Surrogate-model predictions

1. 4H-carborundum in P6_3mc, Cl–vacancy pair moving on the C sublattice, q = +1: ML-estimated r²SCAN migration barrier 3.9 eV